Neither calculated nor measured, every value below is a machine-learned model's estimate of what the named method would find. Some random noise has been added.

Surrogate HSE06 | the nearest-neighbour configuration of Br at a site normally held by Si and a single Mn interstitial in Si | pair binding strength (energy by which the neutral pair lies below its separate neutral constituents) | 1.89 eV
The surrogate r2SCAN data give the segregation energy per atom (most stable interface position minus a position inside the semiconductor) for Te substituting for Si at the PdIn (CsCl type)/SiGe(001) interface (remark: an idealized interface) as about -1.7 eV.
Surrogate HSE06 defect-pair binding energy for an adsorbed Ta atom paired with an extra vanadium atom on the monolayer at nearest-neighbour distance in monolayer WSe2 (remark: all defects neutral): 2.4 eV.
With surrogate HSE06, the neutral-pair binding energy for Pt at an interstitial site and Sc occupying one Si site on neighbouring sites in SiGe, ordered as zinc blende (the real alloy is random) is about 2.02 eV.
For a single Al interstitial located at the Si(001)/amorphous Hf0.6Mg0.4O1.6 boundary (remark: an idealized interface; a learned potential made the glass), we find the surrogate r2SCAN dopant segregation energy (positive if the dopant prefers the semiconductor interior to every interface site) to be -2.1 eV.
The surrogate r2SCAN number for the best-site segregation energy of an interstitial C atom at the interface of Ti3Ga on Si(111) (remark: an idealized interface) is -3.2 eV.
Our surrogate HSE06 estimate of the neutral-pair binding energy (positive when the pair is more stable than its separate neutral parts) for a defect pair in SiGe (F-43m) with interstitial N next to interstitial Zr is 2.5 eV.
Surrogate r2SCAN | Sb substituting for Si placed at the amorphous Dy0.6Hf0.4O1.7-on-SiGe3(001) interface (remark: an idealized interface; a learned potential made the glass) | dopant segregation energy (positive if the dopant prefers the semiconductor interior to every interface site) | -0.3 eV
The surrogate r2SCAN result for the dopant segregation energy (best interface site relative to the semiconductor interior, negative if the interface is preferred) of an interface between Sn and Si(111) containing the Pt_i defect (remark: an idealized interface) is -2.19 eV.
In the case of an extra Au atom between lattice sites held at a dopant-vacancy complex of composition Sn2V in Ge, the attachment energy (one extra neutral interstitial joining a neutral cluster, positive if bound) from surrogate HSE06 is 4.1 eV.
Q: What is the surrogate HSE06 neutral-pair binding energy (positive when the pair is more stable than its separate neutral parts) for one Ta atom in place of a host Ti atom and Sc at a site normally held by Ti side by side in rutile TiO2? A: about 3.09 eV.
Surrogate HSE06 predicts the defect-pair binding energy (all species neutral, positive for attraction) for the W_Ge substitutional defect with an extra Mo atom between lattice sites as its nearest neighbour in Ge (Fd-3m) to be 2.7 eV.
The table lists the surrogate r2SCAN segregation energy (final minus initial energy as the dopant leaves the semiconductor interior for the best interface site) for an extra Ti atom between lattice sites at the interface between W and Ge(001) (remark: an idealized interface) as -2.6 eV.
The surrogate r2SCAN result for the best-site segregation energy of a single Cr interstitial at the interface that Si(001) forms with Ni2In3 (remark: an idealized interface) is -1.70 eV.
